Approximate values from a learned model (not first-principles results)

With ML-r2SCAN meta-GGA, we obtain for a-Si-H (24 at.% H, balance Si, ρ = 2.258 g/cm³) (remark: a learned potential made the glass) a static dielectric constant of 14.5. Calculations on V3Ir on CdS(0001) with ML-r2SCAN meta-GGA yield an interface energy of 0.81 J/m². With ML-r2SCAN+rVV10, we obtain for a-Al0.13Si0.2Te0.23Se0.44 (remark: a learned potential made the glass) a formation energy of -0.39 eV/atom. With an ML model of the study of a defect (r2SCAN, against HSE06's band edges), we obtain for hydrogen in an interstitial position in As2 Be1 Ge1 in P41212, #92 (remark: further charges may be stable) a defect's formation energy in mid-gap, under the growth that favours it of 1.76 eV. With ML-r2SCAN meta-GGA, we obtain for Hf2Si/InP(001) an interface energy of 0.16 J/m². Calculations on the (0001) facet of Ni2 Sn1 Zn2 in P-3m1, #164 with ML-RPBE yield an adsorption energy of CH3 by RPBE of 0.92 eV. Calculations on CuZnP2O7 in P21/c with ML-r2SCAN meta-GGA yield a hole mass of 11.5 m_e. With ML-r2SCAN on a learned potential's paths, we obtain for As migration by the vacancy mechanism in AsVO4 in Cmcm (charge: 3, path: the easiest) a migration barrier of 1.54 eV. Calculations on tin(IV) selenite (Sn(SeO3)2) in Fddd, #70 with ML-r2SCAN meta-GGA yield a predicted band gap of 3.76 eV. With ML-r2SCAN meta-GGA, we obtain for copper containing dissolved iodine at 750 kelvin a free energy of segregation to grain boundaries of -1.27 eV. Calculations on a nitrogen monovacancy in Al2 Ba3 N4 in Pnma, #62 with ML-DD-RSH-CAM (remark: further charges may be stable) yield a transition level above valence band (+1/0) of 2.88 eV. With ML-r2SCAN meta-GGA, we obtain for Ba24Zr3RuO31S in Pmm2 a hole mass of 12.8 m_e. With ML-r2SCAN meta-GGA, we obtain for C1 Fe7 Si4 Y2 in P42/m, #84 a predicted band gap of 0.00 eV. Calculations on the junction between SrZr0.25Hf0.75O3 and Ba0.5Sr0.5TiO3, coherently strained to (001)-oriented Sr0.5Ca0.5HfO3 with an ML model of a dielectric-dependent hybrid with spin–orbit coupling (remark: this method failed a lab check) yield a hole barrier from the first layer into the second of -0.92 eV. With ML-r2SCAN meta-GGA, we obtain for the (1 5 0) facet of Ag1 Bi1 Pd1 S2 in Cmc21, #36 a work function of 4.92 eV. Calculations on ZrNbO4 in C2/m with ML-r2SCAN meta-GGA yield an electronic permittivity by r2SCAN of 5.88. With ML-r2SCAN+rVV10 with HSE06 band edges, we obtain for the Cu2ZnGeSe4(001) [I-42m]/SnF4(001) [I4/mmm] heterojunction a valence offset (film less substrate) of 5.11 eV. Calculations on TiN(100) [Fm-3m] on CaTiO3(001) [Pnma] with ML-r2SCAN+rVV10 with HSE06 band edges (remark: this method failed a lab check) yield an electron barrier of 0.18 eV. Calculations on In1 Lu3 S6 in Cmc21, #36 with ML-r2SCAN+rVV10 yield a mean lattice thermal conductivity with one isotope of each element at 300 K by the Boltzmann equation in r2SCAN of 2.59 W/(m K). With ML-r2SCAN and r2SCAN+rVV10, we obtain for Al1 Ca1 Ga1 Se2 Te2 in P1, #1 a static permittivity of 12.3. Calculations on Ba3 Bi1 P1 in P21/c, #14 with ML-r2SCAN meta-GGA yield an electronic permittivity by r2SCAN of 9.3. With ML-r2SCAN meta-GGA, we obtain for ordered Sc3RuSe0.25S0.75 in R3m, #160 an energy of formation of -1.05 eV per atom. Calculations on a-B0.74P0.26O1.76 with ML-r2SCAN meta-GGA (remark: a learned potential made the glass) yield a static dielectric constant of 4.05. With ML-r2SCAN+rVV10, we obtain for monolayer MoTe2 on Ta(100) a unrelaxed work of separation of 1.91 J/m². Calculations on Au6 In1 Y1 in C2/m, #12 with ML-r2SCAN meta-GGA yield a plasma frequency of 5.18 eV. Calculations on CaAl2C2 in P63/mmc with ML-r2SCAN meta-GGA yield a bulk modulus of 131 GPa. Calculations on CaAlC2 in P-31m with ML-r2SCAN meta-GGA yield a bulk modulus of 110 GPa. Calculations on SrAl2Ge4Se12 in P4/mcc with ML-r2SCAN+rVV10 yield a shear modulus of 15.4 GPa. With ML-r2SCAN meta-GGA, we obtain for the (021) surface of BaMnNb4O12 in Cmmm an ionization potential of 5.16 eV. Calculations on a stack with a mixed oxide of lithium (75%) and tin (25%) between amorphous SiO2 and amorphous HfO2 with ML-r2SCAN meta-GGA (remark: a learned potential made the glass; this method failed a lab check; the HfO2 is largely crystalline) yield a threshold shift of -0.705 V. Calculations on the (11-20) facet of Al2 C1 Si1 in R3m, #160 with an ML model of the study of adsorption in HSE06+D4 (starting from r2SCAN's structures) yield an adsorption energy of OH by HSE06+D4 of -1.76 eV. With ML-r2SCAN+rVV10 with HSE06 band edges, we obtain for the BiOCl(001) [P4/nmm]/BaTiO3(100) [Amm2] heterojunction, fit 2 a valence offset (film less substrate) of -1.57 eV.